# Properties predicted by machine learning for possibly hypothetical materials (not simulated directly)

* Ba2Fe(SeO3)2Cl2 (Cm, monoclinic): ML-r²SCAN+U vibrational free energy (200 K) 30.4 meV/atom
* YCrB6Pt2C (I4/mmm, tetragonal): ML-r²SCAN vibrational free energy (200 K) 72.9 meV/atom
* SrMgO2 (R-3m, rhombohedral): ML-r²SCAN vibrational free energy (200 K) 43.5 meV/atom
* AsB2O6 (P1, triclinic): ML-r²SCAN+U vibrational free energy (200 K) 101.7 meV/atom
* Mn3SnIrPt2S14 (P21): ML-r²SCAN+rVV10 vibrational free energy (200 K) 29.2 meV/atom
* LiBaSbS4 (I41/acd): ML-r²SCAN vibrational free energy (200 K) 12.7 meV/atom
* Ca4Ag12PbF23 (I4/mmm, tetragonal): ML-r²SCAN vibrational free energy (200 K) 6.2 meV/atom
* AgInGeTe4 (I-4, tetragonal): ML-r²SCAN+rVV10 vibrational free energy (200 K) -19.0 meV/atom
* NiTeIn2O6 (P21/c, monoclinic): ML-r²SCAN+U vibrational free energy (200 K) 47.2 meV/atom
* La3Al5Se6S6 (P3m1, trigonal): ML-r²SCAN vibrational free energy (200 K) 15.7 meV/atom
* Zr2GeSi (Amm2, orthorhombic): ML-r²SCAN vibrational free energy (200 K) 24.3 meV/atom
* Cs2AgI3F12 (Immm, orthorhombic): ML-r²SCAN vibrational free energy (200 K) 7.3 meV/atom
* LiYF4 (lithium yttrium fluoride) (P4/nbm, tetragonal): ML-r²SCAN vibrational free energy (200 K) 43.6 meV/atom
* PuTiO4 (P21212, orthorhombic): ML-r²SCAN vibrational free energy (200 K) 52.3 meV/atom
* LaCuSnS3 (Pnma, orthorhombic): ML-r²SCAN vibrational free energy (200 K) 1.3 meV/atom
* Si6Co23 (Fm-3m, cubic): ML-r²SCAN vibrational free energy (200 K) 31.6 meV/atom